Surrogate-model predictions

Pm-3m YPd3(110) on C2/m CoGe(100) by surrogate r2SCAN+rVV10 → work of separation 3.09 J/m²
Pm-3m YPd3(110) on I4/mmm Ba3In2O6(001) by surrogate r2SCAN+rVV10 (remark: this method failed a lab check: work of separation) → work of separation 1.35 J/m²
P63/mmc PtSb(10-11) on P6/mmm MgB2(10-11) by surrogate r2SCAN+rVV10 → work of separation 2.23 J/m²
trigonal BaMg2P2 (0001)/tetragonal Bi2O2Se (101) by surrogate r2SCAN+rVV10 → work of separation 1.09 J/m²
cubic CsAu (110)/TiO2 (101) [I41/amd] by surrogate r2SCAN+rVV10 → work of separation 0.49 J/m²
orthorhombic AlO2H (100)/X1-La2SiO5 (010) by surrogate r2SCAN+rVV10 → work of separation 0.72 J/m²
ZnTiO3 (10−14) (ilmenite type) with a Pt (001) overlayer by surrogate r2SCAN+rVV10 (remark: this method failed a lab check: a work of adhesion's change between two substrates) → work of separation 1.3 J/m²
monoclinic CoGe (100)/tetragonal CuMnAs (100) by surrogate r2SCAN+rVV10 → work of separation 2.56 J/m²